These calculated values have been blurred a little, so none is exact.

Turning to substitutional Ba on the Hf site next to substitutional S on the O site in baddeleyite-type HfO₂ (remark: the host may rearrange around Ba_Hf(0)), the approximate r2SCAN pairing energy ((Ba(Hf)–S(O))²⁺ formed from Ba(Hf)⁰ + S(O)²⁺, positive if bound) amounts to about 3.89 eV.
What does approximate r²SCAN+rVV10 with HSE06 band edges give for the VBM of the bottom layer relative to the top layer of MoTeSe/GaS bilayer (remark: this method failed a lab check: barrier for holes)? -1.62 eV.
For the GaAs/In₀.₄₃₇₅Ga₀.₅₆₂₅P interface, pseudomorphic on Al₀.₂₅Ga₀.₇₅As(001), the approximate HSE06 with spin–orbit coupling CBM of the second layer relative to the first layer is 0.08 eV.
For migration of the Zn(Au)–Va(Au) pair in fcc Au (Fm-3m, #225), the approximate r2SCAN binding energy between a solute atom and a vacancy (positive if favourable) is 0.10 eV.
We report the approximate HSE06 with spin–orbit coupling CBM of the second layer relative to the first layer for the In₀.₆₈₇₅Ga₀.₃₁₂₅As/InAs₀.₁₈₇₅P₀.₈₁₂₅ interface, pseudomorphic on InP(001) as 0.61 eV.
Next is substitutional C on the O site next to substitutional Mg on the Hf site in hafnium zirconium oxide (HfZrO₄) (Pc, #7, modeled as an ordered alloy), where approximate HSE06 puts the pairing energy (Fermi level at the conduction band minimum, positive if bound) at -1.3 eV.
Approximate r²SCAN+rVV10 with HSE06 band edges predicts the CBM of the film relative to the substrate for BaMg₂Bi₂(10-11) (P-3m1) on Zr₃GeO₈(103) (I-42m) to be -2.0 eV.
For a vacancy-containing (11-22) grain boundary in ruthenium (expanded site and compressed site both vacant), we find the approximate r²SCAN (Ansatz, on a learned potential's structure, mesh ang: 32) segregation energy normalized by the number of defects to be -1.59 eV.
For a crystalline Mo₃Ag/a-HfO₂ gate stack, interfacial oxygen 7 nm⁻² (remark: a learned potential made the glass), approximate r2SCAN gives the W_sep (unrelaxed) as 2.6 J/m².
In the case of substitutional Ba on the Hf site next to substitutional Sc on the Hf site in monoclinic HfO₂ (P2₁/c, #14), the E_rel (lowest found at r = 4.54 Å, q = -3, zero at the nearest pair) from approximate r2SCAN is -0.07 eV.
Density functional theory with approximate r²SCAN+rVV10 puts the work of separation for Al₂O₃(100) (C2/m) with a ZrRh₃(100) (Pm-3m) overlayer (remark: this method failed a lab check: work of separation) at 1.8 J/m².
The table lists the approximate HSE06 pairing energy (neutral pair from neutral constituents, positive if bound) for interstitial H next to interstitial O in HfZrO4 (Pc, an ordered alloy) as about 2.81 eV.
Applied to Ca interstitial migration in α-quartz SiO₂ (P3₂21, #154, q = +2), approximate HSE06 gives the barrier to migration in the [0 0 1] direction as about 0.08 eV.
The table lists the approximate HSE06 segregation energy from bulk Si₀.₅Ge₀.₅ for N in place of Ge or Si at the interface of Si0.5Ge0.5 on Si(001) (1.69×10¹⁴ per cm²) (remark: another sort of site lies lower; the alloy is an ordered stand-in) as -0.2 eV.
For the pairing energy (neutral pair from neutral constituents, positive if bound) of substitutional Cl on the O site next to substitutional Ga on the Zn site in wurtzite ZnO, approximate HSE06 yields about -0.88 eV.
The value we adopt for the approximate HSE06 double acceptor level (−/2−) above Ev of substitutional Al on the Si site next to a vacant O site in zircon (ZrSiO₄) is about 6.12 eV.
Entry for the CdTe/Hg₀.₆₈₇₅Zn₀.₃₁₂₅Te interface, pseudomorphic on CdTe(001): approximate HSE06 with spin–orbit coupling CBM of the second layer relative to the first layer = about -0.40 eV.
Using approximate PBE0, we find that the pairing energy ((Cl(O)–Hf(Al))²⁺ formed from Cl(O)⁺ + Hf(Al)⁺, positive if bound) for substitutional Cl on the O site next to substitutional Hf on the Al site in α-Al₂O₃ is -0.53 eV.
